Ba2PtZrO6 (barium platinum zirconium oxide) in Fm-3m, cubic by ML-r2SCAN+rVV10 -> predicted least direct gap slope with log volume -4.16 eV
BaSn(AsO4)2 in C2/m by ML-r2SCAN meta-GGA -> predicted least direct gap slope with log volume -2.77 eV